Machine-learning estimates, not calculations

a Pm-3m Fe4N(110)/Pm-3m ThRh3(100) junction was studied in ML-estimated r2SCAN+rVV10, where its W_sep equals 4.7 J/m^2.
Within ML-estimated r2SCAN+rVV10, Pnma NaMgF3(010) on I-42d ZnGeP2(100) is found to have a W_sep of 0.6 J/m^2.
a Pm-3m VRh3(110)/Im-3m W(110) junction was studied in ML-estimated r2SCAN+rVV10, where its W_sep equals 5.2 J/m^2.
Within ML-estimated r2SCAN+rVV10, a Cmcm CaAg(001)/Pm-3m ScPd3(111) junction is found to have a W_sep of 2.3 J/m^2.
Within ML-estimated r2SCAN+rVV10, a Pm-3m NiAl(111)/P63/mmc MoTe2(0001) junction (remark: this method failed a lab check: work of separation) is found to have a W_sep of 1.1 J/m^2.
an Im-3m Cs(100)/Fm-3m NbC(100) junction was studied in ML-estimated r2SCAN+rVV10, where its W_sep equals 0.6 J/m^2.
a Fd-3m La2Hf2O7(110)/F-43m ZnS(110) junction was studied in ML-estimated r2SCAN+rVV10, where its W_sep equals 0.8 J/m^2.
a Pm-3m PdCu3(100)/P21 HfZrO4(001) [ferroelectric hafnia (100)] junction was studied in ML-estimated r2SCAN+rVV10 (remark: this method failed a lab check: work of separation), where its W_sep equals 1.4 J/m^2.